{"compound": "amorphous SiO2–HfO2 dielectric stack incorporating a layer of Nd–Tm–O with cation fractions of 50% Nd and 50% Tm", "method": "ML-DFT-r2SCAN", "remark": "a learned potential made the glass; this method failed a lab check; the HfO2 is largely crystalline", "ΔV_th [V]": -0.423}
{"compound": "amorphous SiO2/HfO2 with an oxide layer of 50% V and 50% Ta", "method": "ML-DFT-r2SCAN", "remark": "a learned potential made the glass; this method failed a lab check; the HfO2 is largely crystalline", "ΔV_th [V]": -0.289}
{"compound": "amorphous SiO2/HfO2 with an oxide layer of 75% Ce and 25% W", "method": "ML-DFT-r2SCAN", "remark": "a learned potential made the glass; this method failed a lab check; the HfO2 is largely crystalline", "ΔV_th [V]": -0.487}
{"compound": "amorphous SiO2–HfO2 dielectric stack whose Rb–Sr–O interlayer contains 10.9×10¹⁴ cations per square centimetre (50% Rb and 50% Sr)", "method": "ML-DFT-r2SCAN", "remark": "a learned potential made the glass; this method failed a lab check; the HfO2 is largely crystalline", "ΔV_th [V]": -1.766}
{"compound": "amorphous SiO2–HfO2 dielectric stack incorporating a layer of Po–Ra–O with cation fractions of 50% Po and 50% Ra", "method": "ML-DFT-r2SCAN", "remark": "a learned potential made the glass; this method failed a lab check; the HfO2 is largely crystalline", "ΔV_th [V]": -1.317}
{"compound": "amorphous SiO2/HfO2 with an oxide layer of 75% Ta and 25% Ra", "method": "ML-DFT-r2SCAN", "remark": "a learned potential made the glass; this method failed a lab check; the HfO2 is largely crystalline", "ΔV_th [V]": -0.555}
{"compound": "amorphous SiO2/HfO2 with an oxide layer of 50% Ce and 50% Sn", "method": "ML-DFT-r2SCAN", "remark": "a learned potential made the glass; this method failed a lab check; the HfO2 is largely crystalline", "ΔV_th [V]": -0.310}
{"compound": "amorphous SiO2–HfO2 dielectric stack incorporating a layer of Sn–Th–O with cation fractions of 75% Sn and 25% Th", "method": "ML-DFT-r2SCAN", "remark": "a learned potential made the glass; this method failed a lab check; the HfO2 is largely crystalline", "ΔV_th [V]": -0.100}
{"compound": "amorphous SiO2–HfO2 dielectric stack incorporating a layer of Ti–Pa–O with cation fractions of 75% Ti and 25% Pa", "method": "ML-DFT-r2SCAN", "remark": "a learned potential made the glass; this method failed a lab check; the HfO2 is largely crystalline", "ΔV_th [V]": -0.118}
{"compound": "amorphous SiO2–HfO2 dielectric stack incorporating a layer of Po–Ra–O with cation fractions of 75% Po and 25% Ra", "method": "ML-DFT-r2SCAN", "remark": "a learned potential made the glass; this method failed a lab check; the HfO2 is largely crystalline", "ΔV_th [V]": -1.104}
{"compound": "amorphous SiO2–HfO2 dielectric stack incorporating a layer of Al–La–O with cation fractions of 75% Al and 25% La", "method": "ML-DFT-r2SCAN", "remark": "a learned potential made the glass; this method failed a lab check; the HfO2 is largely crystalline", "ΔV_th [V]": -0.162}
{"compound": "amorphous SiO2/HfO2 with an oxide layer of 50% Ga and 50% La", "method": "ML-DFT-r2SCAN", "remark": "a learned potential made the glass; this method failed a lab check; the HfO2 is largely crystalline", "ΔV_th [V]": -0.357}
{"compound": "amorphous SiO2/HfO2 with an oxide layer of 50% V and 50% Zr", "method": "ML-DFT-r2SCAN", "remark": "a learned potential made the glass; this method failed a lab check; the HfO2 is largely crystalline", "ΔV_th [V]": -0.164}
{"compound": "amorphous SiO2–HfO2 dielectric stack incorporating a layer of Ca–Ra–O with cation fractions of 50% Ca and 50% Ra", "method": "ML-DFT-r2SCAN", "remark": "a learned potential made the glass; this method failed a lab check; the HfO2 is largely crystalline", "ΔV_th [V]": -1.051}
{"compound": "amorphous SiO2–HfO2 dielectric stack incorporating a layer of Sr–Ta–O with cation fractions of 75% Sr and 25% Ta", "method": "ML-DFT-r2SCAN", "remark": "a learned potential made the glass; this method failed a lab check; the HfO2 is largely crystalline", "ΔV_th [V]": -0.932}
{"compound": "amorphous SiO2/HfO2 with an oxide layer of 75% Lu and 25% Sr", "method": "ML-DFT-r2SCAN", "remark": "a learned potential made the glass; this method failed a lab check; the HfO2 is largely crystalline", "ΔV_th [V]": -0.497}